1. Al0.4375Ga0.5625As/GaAs on Al0.4375Ga0.5625P(001): ML-HSE06 with spin–orbit coupling (remark: this method failed a lab check) VBM of Al0.4375Ga0.5625As relative to GaAs -0.26 eV
2. In0.4375Al0.5625As0.75Sb0.25/GaAs heterojunction, coherently strained to (110)-oriented GaAs: ML-HSE06 with spin–orbit coupling (remark: this method failed a lab check) VBM of In0.4375Al0.5625As0.75Sb0.25 relative to GaAs 0.35 eV
3. GaAs/Al0.625Ga0.375As0.75Sb0.25 heterojunction, coherently strained to (001)-oriented GaAs0.9375P0.0625: ML-HSE06 with spin–orbit coupling (remark: this method failed a lab check) VBM of GaAs relative to Al0.625Ga0.375As0.75Sb0.25 -0.11 eV
4. In0.25Ga0.75As0.75P0.25/AlP1−xSbx (x = 0.3125) heterojunction, coherently strained to (110)-oriented GaAs: ML-HSE06 with spin–orbit coupling (remark: this method failed a lab check) VBM of In0.25Ga0.75As0.75P0.25 relative to AlP0.6875Sb0.3125 0.17 eV
5. Al0.3125Ga0.6875As0.5P0.5/In0.875Ga0.125As0.9375P0.0625 heterojunction, coherently strained to (001)-oriented InP: ML-HSE06 with spin–orbit coupling (remark: this method failed a lab check) VBM of Al0.3125Ga0.6875As0.5P0.5 relative to In0.875Ga0.125As0.9375P0.0625 -0.18 eV
6. In0.25Al0.0625Ga0.6875As/AlAs1−xSbx (x = 0.125) heterojunction, coherently strained to (001)-oriented GaAs: ML-HSE06 with spin–orbit coupling (remark: this method failed a lab check) VBM of In0.25Al0.0625Ga0.6875As relative to AlAs0.875Sb0.125 0.34 eV
7. InxGa1−xAs (x = 0.4375)/AlxGa1−xAs (x = 0.1875) heterojunction, coherently strained to (110)-oriented Al0.9375Ga0.0625As: ML-HSE06 with spin–orbit coupling (remark: this method failed a lab check) VBM of In0.4375Ga0.5625As relative to Al0.1875Ga0.8125As 0.31 eV
8. AlSb/AlAs1−xSbx (x = 0.375) heterojunction, coherently strained to (001)-oriented InAs: ML-HSE06 with spin–orbit coupling (remark: this method failed a lab check) VBM of AlSb relative to AlAs0.625Sb0.375 0.22 eV
9. InxGa1−xAs (x = 0.3125)/InxGa1−xP (x = 0.9375) heterojunction, coherently strained to (001)-oriented AlAs0.6875Sb0.3125: ML-HSE06 with spin–orbit coupling (remark: this method failed a lab check) VBM of In0.3125Ga0.6875As relative to In0.9375Ga0.0625P 0.45 eV
10. In0.375Ga0.625As0.0625Sb0.9375/InxGa1−xSb (x = 0.0625) heterojunction, coherently strained to (110)-oriented AlSb: ML-HSE06 with spin–orbit coupling (remark: this method failed a lab check) VBM of In0.375Ga0.625As0.0625Sb0.9375 relative to In0.0625Ga0.9375Sb 0.04 eV
11. ZnxCd1−xSe (x = 0.6875)/CdS heterojunction, coherently strained to (001)-oriented Zn0.75Cd0.25Se: ML-HSE06 with spin–orbit coupling (remark: this method failed a lab check) VBM of Zn0.6875Cd0.3125Se relative to CdS 0.59 eV
12. In0.75Al0.25Sb/In0.5625Al0.4375Sb on InAs(001): ML-HSE06 with spin–orbit coupling (remark: this method failed a lab check) VBM of In0.75Al0.25Sb relative to In0.5625Al0.4375Sb 0.14 eV
13. MgS1−xTex (x = 0.5625)/InxGa1−xSb (x = 0.0625) heterojunction, coherently strained to (001)-oriented AlAs0.3125Sb0.6875: ML-HSE06 with spin–orbit coupling (remark: this method failed a lab check) VBM of MgS0.4375Te0.5625 relative to In0.0625Ga0.9375Sb -1.71 eV
14. In0.5Ga0.5As0.9375Sb0.0625/AlAs heterojunction, coherently strained to (001)-oriented InP: ML-HSE06 with spin–orbit coupling (remark: this method failed a lab check) VBM of In0.5Ga0.5As0.9375Sb0.0625 relative to AlAs 0.49 eV
15. AlxGa1−xSb (x = 0.625)/HgxCd1−xSe (x = 0.1875) heterojunction, coherently strained to (001)-oriented InP: ML-HSE06 with spin–orbit coupling (remark: this method failed a lab check) VBM of Al0.625Ga0.375Sb relative to Hg0.1875Cd0.8125Se 1.21 eV
16. Al0.375Ga0.625As/Al0.25Ga0.75As0.9375P0.0625 on AlAs0.875Sb0.125(001): ML-HSE06 with spin–orbit coupling (remark: this method failed a lab check) VBM of Al0.375Ga0.625As relative to Al0.25Ga0.75As0.9375P0.0625 -0.06 eV
17. In0.1875Ga0.8125P/GaAs on GaAs(001): ML-HSE06 with spin–orbit coupling (remark: this method failed a lab check) VBM of In0.1875Ga0.8125P relative to GaAs -0.35 eV
18. InxGa1−xSb (x = 0.5)/InxAl1−xSb (x = 0.75) heterojunction, coherently strained to (001)-oriented In0.625Al0.375Sb: ML-HSE06 with spin–orbit coupling (remark: this method failed a lab check) VBM of In0.5Ga0.5Sb relative to In0.75Al0.25Sb 0.13 eV
19. GaP/GaAs heterojunction, coherently strained to (110)-oriented GaAs: ML-HSE06 with spin–orbit coupling (remark: this method failed a lab check) VBM of GaP relative to GaAs -0.33 eV
20. InxGa1−xAs (x = 0.125)/InxGa1−xAs (x = 0.625) heterojunction, coherently strained to (110)-oriented GaAs: ML-HSE06 with spin–orbit coupling (remark: this method failed a lab check) VBM of In0.125Ga0.875As relative to In0.625Ga0.375As -0.22 eV
21. AlxGa1−xSb (x = 0.6875)/CdS1−xSex (x = 0.5625) heterojunction, coherently strained to (001)-oriented GaSb: ML-HSE06 with spin–orbit coupling (remark: this method failed a lab check) VBM of Al0.6875Ga0.3125Sb relative to CdS0.4375Se0.5625 1.38 eV
22. Ge/Al0.25Ga0.75As0.4375P0.5625 heterojunction, coherently strained to (001)-oriented GaAs: ML-HSE06 with spin–orbit coupling (remark: this method failed a lab check) VBM of Ge relative to Al0.25Ga0.75As0.4375P0.5625 0.90 eV
23. InxGa1−xAs (x = 0.9375)/AlAs1−xSbx (x = 0.9375) heterojunction, coherently strained to (001)-oriented GaSb: ML-HSE06 with spin–orbit coupling (remark: this method failed a lab check) VBM of In0.9375Ga0.0625As relative to AlAs0.0625Sb0.9375 -0.14 eV
24. InAs0.375P0.625/In0.5625Al0.4375As0.125P0.875 on InP(001): ML-HSE06 with spin–orbit coupling (remark: this method failed a lab check) VBM of InAs0.375P0.625 relative to In0.5625Al0.4375As0.125P0.875 0.28 eV
25. In0.1875Al0.0625Ga0.75As/AlxGa1−xP (x = 0.3125) heterojunction, coherently strained to (001)-oriented GaAs0.5625P0.4375: ML-HSE06 with spin–orbit coupling (remark: this method failed a lab check) VBM of In0.1875Al0.0625Ga0.75As relative to Al0.3125Ga0.6875P 0.73 eV
26. CdTe/HgxMg1−xTe (x = 0.625) heterojunction, coherently strained to (001)-oriented CdTe: ML-HSE06 with spin–orbit coupling (remark: this method failed a lab check) VBM of CdTe relative to Hg0.625Mg0.375Te -0.10 eV
27. GaAs1−xPx (x = 0.4375)/In0.125Al0.875As0.4375P0.5625 heterojunction, coherently strained to (001)-oriented Al0.3125Ga0.6875P: ML-HSE06 with spin–orbit coupling (remark: this method failed a lab check) VBM of GaAs0.5625P0.4375 relative to In0.125Al0.875As0.4375P0.5625 0.53 eV
28. MgS1−xSex (x = 0.8125)/In0.875Al0.125As0.0625P0.9375 heterojunction, coherently strained to (110)-oriented Ge: ML-HSE06 with spin–orbit coupling (remark: this method failed a lab check) VBM of MgS0.1875Se0.8125 relative to In0.875Al0.125As0.0625P0.9375 -1.54 eV
29. In0.625Al0.1875Ga0.1875As/In0.1875Al0.8125As0.5Sb0.5 heterojunction, coherently strained to (001)-oriented InP: ML-HSE06 with spin–orbit coupling (remark: this method failed a lab check) VBM of In0.625Al0.1875Ga0.1875As relative to In0.1875Al0.8125As0.5Sb0.5 -0.20 eV
30. Ge0.875Sn0.125/GaAs0.875Sb0.125 on Ge(110): ML-HSE06 with spin–orbit coupling (remark: this method failed a lab check) VBM of Ge0.875Sn0.125 relative to GaAs0.875Sb0.125 0.63 eV
31. InP/GaAs0.375P0.625 on GaAs(001): ML-HSE06 with spin–orbit coupling (remark: this method failed a lab check) VBM of InP relative to GaAs0.375P0.625 -0.11 eV
32. InxGa1−xAs (x = 0.125)/In0.375Al0.125Ga0.5As0.9375Sb0.0625 heterojunction, coherently strained to (001)-oriented GaAs: ML-HSE06 with spin–orbit coupling (remark: this method failed a lab check) VBM of In0.125Ga0.875As relative to In0.375Al0.125Ga0.5As0.9375Sb0.0625 -0.15 eV